compound  symmetry  theory  position of the reflectivity dip [nm]
intermetallic La2CaCo  Immm  ML-r²SCAN+rVV10  507